Machine-learning estimates (not calculations).

Mo12AlSn2Sb (Pmmm) / ML-DFT (r2SCAN) / ΔHf: -0.03 eV atom⁻¹
GeSi2O6 (No. 15), N substitutional on O / ML-hybrid DFT (HSE06) (remark: further charges may be stable) / ε(0/-) − Ev: 3.45 eV
Ga2Au7Mg(100) surface (No. 139) / ML-DFT (r2SCAN) / work function Φ: 4.66 eV
Sn24SiO47 (P1) / ML-DFT (r2SCAN) / bulk modulus B0: 183 GPa
crystalline V3TiN4 electrode on amorphous HfO2 / ML-DFT (r2SCAN) (remark: a learned potential made the glass; this method failed a lab check) / WF_eff: 3.97 eV
BeCuTe2(101) surface (No. 122) / ML-r²SCAN+rVV10 / surface formation energy: 0.58 J/m^2
HoSr2AsO6 (No. 14) / ML-DFT (r2SCAN) (remark: 4f levels left out) / predicted E_gap: 4.65 eV
a-Si31.8Mg7.4Y2.1O27.6N31.1 / ML-r²SCAN+rVV10 (remark: a learned potential made the glass) / E: 159 GPa
Pmn21 Ag3AsS4(010) on P63/mmc NiSb(0001) / ML-r²SCAN+rVV10 (remark: this method failed a lab check) / work of separation (WoS): 2.04 J/m^2
ZrO(NO3)2 (Pbcn), interstitial Zr / ML-r²SCAN with HSE06 band edges (remark: further charges may be stable) / ε(+/0) − Ev: 3.65 eV
Sn2Te3 (P-1), (100) surface, from the bulk band edges / ML-r²SCAN+rVV10 / VBM depth below vacuum: 4.91 eV
Pnma SrCaGe(001) on P42/mnm TiO2(100) / ML-r²SCAN+rVV10 with HSE06 band edges / valence band offset of SrCaGe with respect to TiO2: 2.92 eV
rhombohedral NaRhO2(0001)/cubic Ge(100) interface / ML-r²SCAN+rVV10 with HSE06 band edges / valence band offset of NaRhO2 with respect to Ge: -1.46 eV
Cd0.8125Zn0.1875S/Zn0.625Cd0.375S0.375Se0.625 heterostructure, pseudomorphic on Ge(110) / ML-HSE06+SOC (remark: this method failed a lab check) / valence band offset of Zn0.1875Cd0.8125S with respect to Zn0.625Cd0.375S0.375Se0.625: -0.40 eV
SnTa on amorphous Al2O3 / ML-DFT (r2SCAN) (remark: a learned potential made the glass; this method failed a lab check) / WF_eff: 4.53 eV
a-Zn25.8Ga15.1Si3.6O55.6 / ML-r²SCAN+rVV10 (remark: a learned potential made the glass) / energy of formation from the elements: -1.87 eV atom⁻¹
a-Si32.9Ca2.1O59.1N5.8 / ML-r²SCAN+rVV10 (remark: a learned potential made the glass) / energy of formation from the elements: -2.77 eV atom⁻¹
NbNiLiO4(110) surface (No. 91) / ML-r²SCAN+U / VBM depth below vacuum: 6.09 eV
CdSiAsP (No. 24), Ga substitutional on Si, in the growth that favours it most / ML-r²SCAN with HSE06 band edges (remark: further charges may be stable) / E_form (EF at midgap): 0.15 eV
SrGe0.25Sn0.75O3/PbGe0.75Hf0.25O3 heterostructure, pseudomorphic on CaTiO3(001) / an ML model of a dielectric-dependent hybrid+SOC (remark: this method failed a lab check) / valence band offset of SrSn0.75Ge0.25O3 with respect to PbHf0.25Ge0.75O3: -1.45 eV
cubic MgAl2O4(111)/cubic C(100) interface / ML-r²SCAN+rVV10 with HSE06 band edges / valence band offset of MgAl2O4 with respect to C: -2.09 eV
Ti4AsN2 (Cmcm) / ML-hybrid DFT (HSE06) / predicted E_gap: 0.00 eV
PuCuCl6 (No. 12) / ML-r²SCAN+rVV10 / electron effective mass m*: 6.3 m_e
Ti2O (C2/c) / ML-DFT (r2SCAN) / electrical resistivity at 300 K: 44.8 μΩ-cm